Within ML-DFT-r2SCAN, AlYPdAu in P4/mmm is found to have a free-carrier plasma frequency of 6.13 eV.

The (041) facet of Np<sub>4</sub>Si<sub>15</sub>Ge<sub>5</sub> in Cmcm was studied in ML-r²SCAN+D4, where its surface energy σ equals 1.21 J/m².

Within ML-r²SCAN with HSE06's shift, a-Si<sub>31.8</sub>Al<sub>8</sub>O<sub>29.5</sub>N<sub>30.7</sub> (remark: a learned potential made the glass; this method failed a lab check) is found to have an estimated Tauc bandgap E<sub>g</sub> of 5.19 eV.

amorphous Ta85Ge11Ca4 oxide was studied in ML-r²SCAN+rVV10 (remark: a learned potential made the glass), where its Young's modulus equals 88 GPa.

Within ML-r²SCAN+U, CaYCrSnO6 in Pc (remark: without LO-TO splitting) is found to have a highest optical phonon frequency at Γ of 716 cm^-1.

amorphous arsenic-sulfur (46 at.% As and 54 at.% S) was studied in ML-r²SCAN+rVV10 (remark: a learned potential made the glass), where its formation energy E<sub>f</sub> equals -0.05 eV per atom.

Within ML-DFT-r2SCAN, the (110) facet of Mg<sub>3</sub>InSb<sub>8</sub>Rh<sub>4</sub> in Cmce is found to have a surface energy σ of 0.75 J/m².

Within ML-DFT-HSE06, the (001) facet of Y<sub>3</sub>NbSb<sub>8</sub>Te<sub>4</sub>W<sub>2</sub> in P2<sub>1</sub> (from the bulk band edges) is found to have an IP of 5.04 eV.

The (10-11) surface of La6Ni3Zn2InP3Te6 in P3m1 was studied in an ML model of the study of adsorption in HSE06 (starting from r²SCAN's structures), where its HSE06-calculated fluorine adsorption energy ΔE_F equals -1.78 eV.

YbRuIn in Pnma was studied in ML-DFT-r2SCAN, where its bulk modulus K equals 93 GPa.

V<sub>3</sub>PtAs in Pm-3m was studied in ML-DFT-r2SCAN, where its G-modulus equals 87 GPa.

Ni<sub>2</sub>SnSe<sub>3</sub> in P-6m2 was studied in ML-r²SCAN+rVV10, where its estimated band gap E<sub>g</sub> equals 0.00 eV.